Calculated results with some random noise added

## wurtzite GaN, In on Ga's site next to a vacancy of N
approximate HSE06 results
pair binding energy for a Fermi level at the conduction band's bottom: 0.64 eV

## baddeleyite (ZrO2), Ca replacing a Zr atom beside an Al atom occupying a Zr site
approximate HSE06 results
remark: the host may rearrange around Al_Zr–Ca_Zr(0); the host may rearrange around Al_Zr–Ca_Zr(-1)
0/-1 thermodynamic level below the CBM: 4.59 eV